Estimated by a model fitted to DFT

Formula	Functional	Remark	Result
NbP(103) on top of SbI₃(01-12)	estimated r²SCAN+rVV10	this method failed a lab check: work of separation	interface separation energy 0.84 J/m^2
PbSe(100) on top of OsAl₂(001)	estimated r²SCAN+rVV10	-	interface separation energy 1.44 J/m^2
PdF₄(010) on top of WS₂(0001)	estimated r²SCAN+rVV10	-	interface separation energy 0.79 J/m^2
P63/mmc AuSn(10-10) on P63/mmc SrCuAs(0001)	estimated r²SCAN+rVV10	this method failed a lab check: work of separation	interface separation energy 1.13 J/m^2
V₂C(110) on top of ThGe(100)	estimated r²SCAN+rVV10	-	interface separation energy 3 J/m^2
Ba₂ZnAs₂(110) on top of NdCuS₂(001)	estimated r²SCAN+rVV10	-	interface separation energy 0.86 J/m^2
Hf₅Te₄(100) on top of Cr₃Si(110)	estimated r²SCAN+rVV10	-	interface separation energy 2.77 J/m^2
Ta-terminated TaB₂(0001) (aluminium diboride structure)–Fe(110) interface	estimated r²SCAN+rVV10	this method has passed no lab check, and failed one on pairs that react	work of interfacial separation per unit area 5.12 J/m^2
I41/amd Mo2N(100) on P63/mmc Ho(10-10)	estimated r²SCAN+rVV10	-	interface separation energy 3.36 J/m^2
Cr₅B₃(112) on top of TiRu(100)	estimated r²SCAN+rVV10	-	interface separation energy 4.73 J/m^2
Zr₃AlN(021) on top of Zr₉S₂(101)	estimated r²SCAN+rVV10	-	interface separation energy 3.84 J/m^2
TiW(110) [bcc (110)] on top of Nb₃B₄(001)	estimated r²SCAN+rVV10	-	interface separation energy 4.4 J/m^2
BaF₂(110) on top of Ca₃SnO(110)	estimated r²SCAN+rVV10	-	interface separation energy 0.82 J/m^2
NiB(010) on top of Sr₃V₂O₈(0001)	estimated r²SCAN+rVV10	this method failed a lab check: work of separation	interface separation energy 0.5 J/m^2
LaRh₂(100) on top of ScPd₃(100)	estimated r²SCAN+rVV10	-	interface separation energy 3.45 J/m^2
P4/mmm NbIr(101) on Pm-3m YPd3(100)	estimated r²SCAN+rVV10	-	interface separation energy 3.83 J/m^2
Pt₃Ge₂(100) on top of MgBe₂N₂(0001)	estimated r²SCAN+rVV10	this method failed a lab check: work of separation	interface separation energy 1.34 J/m^2
hexagonal Co(10-10) on top of NaN₃(11-20)	estimated r²SCAN+rVV10	this method failed a lab check: work of separation	interface separation energy 0.85 J/m^2
hexagonal Co(0001) on top of δ-NbN(100)	estimated r²SCAN+rVV10	-	interface separation energy 2.93 J/m^2
Fm-3m Co2MnSi(111) on P63/mmc Os(0001)	estimated r²SCAN+rVV10	-	interface separation energy 4.73 J/m^2
ScGe(010) on top of SiSe₂(010)	estimated r²SCAN+rVV10	this method failed a lab check: work of separation	interface separation energy 0.57 J/m^2
FePt(100) on top of MoP(10-10)	estimated r²SCAN+rVV10	-	interface separation energy 4.08 J/m^2
AlP(110) on top of SrZnO₂(101)	estimated r²SCAN+rVV10	-	interface separation energy 1.31 J/m^2
Nb₄O₅(101) on top of NbO(100)	estimated r²SCAN+rVV10	-	interface separation energy 2.89 J/m^2
Pnnm Ti2Se(100) on I41md NbAs(001)	estimated r²SCAN+rVV10	-	interface separation energy 3.97 J/m^2
In(101) on Nb2O5(111) (B-type pentoxide structure)	estimated r²SCAN+rVV10	this method failed a lab check: a work of adhesion's change between two substrates	work of interfacial separation per unit area 0.53 J/m^2
Pnma GeSe(100) on Fm-3m PbTe(100)	estimated r²SCAN+rVV10	-	interface separation energy 0.42 J/m^2
LaCu₂(10-11) on top of Ga₂Te₅(100)	estimated r²SCAN+rVV10	this method failed a lab check: work of separation	interface separation energy 1.73 J/m^2
Cu(100) on top of SrAgP(0001)	estimated r²SCAN+rVV10	this method failed a lab check: work of separation	interface separation energy 1.95 J/m^2
NiAs(10-10) on top of Li₂Se(111)	estimated r²SCAN+rVV10	this method failed a lab check: work of separation	interface separation energy 0.41 J/m^2
Pb₃O₄(100) on top of trigonal La₂O₃(0001)	estimated r²SCAN+rVV10	-	interface separation energy 0.85 J/m^2
CaAg(111) on top of PdHg(101)	estimated r²SCAN+rVV10	-	interface separation energy 1.85 J/m^2